Estimated by a model fitted to DFT

Task: estimate the surrogate HSE06 result for the Li(Si)-Zr(Si) associate in low quartz (SiO2).
Answer: binding energy E_b (isolated defects minus complex) for Li(Si)^• + Zr(Si)^× -> (Li(Si)-Zr(Si))^• 1.64 eV

Q: What does surrogate HSE06 give for the Sr(Hf)-Te(O) associate in monoclinic HfO2?
A: The binding energy E_b (isolated defects minus complex) for Sr(Hf)^× + Te(O)^•••• -> (Sr(Hf)-Te(O))^•••• is 3.71 eV.

Q: What does estimated HSE06 give for Al on Ga's site next to Cl on N's site in wurtzite GaN in P63mc?
A: The binding energy E_b (isolated defects minus complex) for Al(Ga)^× + Cl(N)^× -> (Al(Ga)-Cl(N))^× is 0.15 eV.

Task: estimate the surrogate HSE06 result for Al on Ga's site next to K on Ga's site in β-Ga2O3 in C2/m.
Answer: binding energy E_b (isolated defects minus complex) for neutral defects 0.24 eV

Q: What does ML-predicted HSE06 give for the Na(Al)-V(Al) associate in wurtzite AlN in No. 186?
A: The binding energy E_b (isolated defects minus complex) for Na(Al)′′ + V(Al)′′′ -> (Na(Al)-V(Al))′′′′′ is -1.98 eV.

Task: estimate the ML-estimated HSE06 result for the In(Si)-Be(i) associate in c-Si.
Answer: binding energy E_b (isolated defects minus complex) for Fermi energy at mid-gap 1.19 eV

Task: estimate the surrogate HSE06 result for the Y(La)-N(i) associate in A-La2O3.
Answer: binding energy E_b (isolated defects minus complex) for Fermi energy at the conduction band edge 0.03 eV

Task: estimate the ML-estimated HSE06 result for Al on Zn's site next to Hf on Ga's site in InGaZnO4 in P2/m (an ordered alloy).
Answer: binding energy E_b (isolated defects minus complex) for neutral defects -0.22 eV

Q: What does surrogate HSE06 give for Ti on Al's site next to interstitial Li in α-Al2O3 in R-3c?
A: The binding energy E_b (isolated defects minus complex) for Ti(Al)′ + Li(i)′ -> (Ti(Al)-Li(i))′′ is 0.62 eV.

Q: What does estimated HSE06 give for Be on Hf's site next to F on O's site in HfZrO4 in Pc (an ordered alloy)?
A: The binding energy E_b (isolated defects minus complex) for neutral defects is 4.79 eV.

Task: estimate the ML-predicted HSE06 result for the Nb(Be)-Li(i) associate in wurtzite BeO.
Answer: binding energy E_b (isolated defects minus complex) for Nb(Be)′ + Li(i)^× -> (Nb(Be)-Li(i))′ 2.6 eV

Task: estimate the estimated HSE06 result for the Y(Zr)-Li(i) associate in monoclinic ZrO2.
Answer: binding energy E_b (isolated defects minus complex) for Y(Zr)^× + Li(i)^• -> (Y(Zr)-Li(i))^• 0.16 eV